Surrogate-model predictions

Fm-3m ScSb(100) on R-3c Al2O3(0001) by estimated r2SCAN+rVV10 (remark: this method failed a lab check: work of separation) → work of separation 1.1 J/m²
C2/m TaTe2(20-1) on top of Fm-3m Rh(100) by estimated r2SCAN+rVV10 → work of separation 1.9 J/m²
P42/mnm MgF2(110) on top of R-3m RbLuO2(0001) by estimated r2SCAN+rVV10 → work of separation 0.3 J/m²
P6/mmm YCo5(11-21) on top of Pnma Sr2Ge(010) by estimated r2SCAN+rVV10 (remark: this method failed a lab check: work of separation) → work of separation 2.3 J/m²
P42/mnm RuO2(110) on top of P4/nmm LaOCl(001) by estimated r2SCAN+rVV10 (remark: this method failed a lab check: work of separation) → work of separation 0.5 J/m²
P63/mmc NiSb(10-10) on R-3 CaPtF6(01-12) by estimated r2SCAN+rVV10 (remark: this method failed a lab check: work of separation) → work of separation 0.5 J/m²
Li(110)–LiTaO3(11−20) interface by estimated r2SCAN+rVV10 (remark: this method failed a lab check: a work of adhesion's change between two substrates) → work of separation 1.6 J/m²
Pm-3m YZn(100) on top of Cmcm YGe3(021) by estimated r2SCAN+rVV10 → work of separation 2.7 J/m²
Pm-3m TmIn3(100) on top of F-43m BAs(110) by estimated r2SCAN+rVV10 (remark: this method failed a lab check: work of separation) → work of separation 1.6 J/m²
Fm-3m TiN(100) on top of I-43d Cu15Si4(100) by estimated r2SCAN+rVV10 → work of separation 1.8 J/m²
CoAl(110)–Mo5Si3(101) interface by estimated r2SCAN+rVV10 (remark: this method has passed no lab check, and failed one on pairs that react) → work of separation 4 J/m²
P6/mmm CoSn(10-10) on top of Im-3m Nb(110) by estimated r2SCAN+rVV10 → work of separation 3.6 J/m²